Surrogate-model predictions

{"compound": "rutile TiO2", "system": "Zr-on-Ti substitution directly beside substitutional C on the O site", "method": "ML-HSE06", "binding energy (positive if they attract) (Fermi level at mid-gap) [eV]": 0.06}
{"compound": "4H-carborundum", "system": "complex of interstitial manganese and a substitutional vanadium impurity at the silicon site", "method": "estimated hybrid DFT (HSE06)", "binding energy for Fermi level at the valence band maximum (energy released on pairing) [eV]": 0.01}